These calculated values have been blurred a little, so none is exact

At the approximate HSE06 level, the V_Ga-F_i pair in wurtzite GaN (P63mc) (remark: v_Ga–F_i(-4) may not be converged; v_Ga–F_i can rearrange into a lower defect; F_i can rearrange into a lower defect) shows a binding energy (attraction positive) for v_Ga(-3) + F_i(-1) → v_Ga–F_i(-4) of -0.53 eV.
According to approximate HSE06, the nearest-neighbour pair of interstitial N and one N atom in place of a host Si atom in diamond cubic Si (Fd-3m) has a binding energy (positive if they attract) (Fermi level at the valence band's top) of 1.26 eV.
At the approximate HSE06 level, a complex of Y at a site normally held by Ge and F at a site normally held by O at nearest-neighbour separation in hexagonal GeO2 (remark: Y_Ge can rearrange into a lower defect) shows a binding energy of the neutral pair of 4.69 eV.
According to approximate HSE06, the Ga-on-Hf substitution as a nearest neighbour of Sr at a site normally held by Hf in Hf0.5Zr0.5O2 in hafnia's polar orthorhombic form, with Hf and Zr in alternate (001) planes (remark: the host may rearrange around Ga_Hf–Sr_Hf(0)) has an energy released by the reaction Ga_Hf(0) + Sr_Hf(0) → Ga_Hf–Sr_Hf(0) of 1.33 eV.
At the approximate HSE06 level, a single B atom replacing Ge and one P atom in place of a host Ge atom side by side in germanium shows a binding energy (positive if they attract) (Fermi level at mid-gap) of 0.16 eV.
At the approximate HSE06 level, Sc occupying one Si site paired with a vacancy left by a missing C atom at nearest-neighbour distance in 4H-SiC (P63mc) shows a binding energy of the -1 complex of 2.46 eV.
According to approximate HSE06, a C_N substitution next to Zr substituting for Al in wurtzite AlN (P63mc) has a binding energy (positive if they attract) (C_N(-1) + Zr_Al(+1) → C_N–Zr_Al(0)) of 1.01 eV.
At the approximate HSE06 level, Ca on Hf's site next to Zr on Hf's site in m-HfO2 (remark: the host may rearrange around Ca_Hf–Zr_Hf(0); the host may rearrange around Ca_Hf(0)) shows a binding energy with pair and constituents neutral of 0.03 eV.
At the approximate HSE06 level, the first-neighbour pair formed by one Cl atom in place of a host O atom and a single O vacancy in α-Al2O3 (R-3c) (remark: the host may rearrange around Cl_O–v_O(-1); the host may rearrange around Cl_O(-1)) shows a binding energy (positive if they attract) (Cl_O(-1) + v_O(0) → Cl_O–v_O(-1)) of 2.25 eV.
At the approximate HSE06 level, a nearest-neighbor pair of substitutional C on the N sublattice and B replacing a N atom in bulk hexagonal BN (remark: B_N–C_N(-3) may not be converged) shows an energy gain upon B_N(-2) + C_N(-1) → B_N–C_N(-3) of -2.08 eV.
According to approximate HSE06, Ca on the Zr sublattice as a nearest neighbour of a single H interstitial in monoclinic ZrO2 (P21/c) has a binding energy of the -3 complex of -0.35 eV.
According to approximate HSE06, Na on Ca's site next to interstitial H in CaF2 (Fm-3m) has a binding energy evaluated at the conduction band's bottom of -0.36 eV.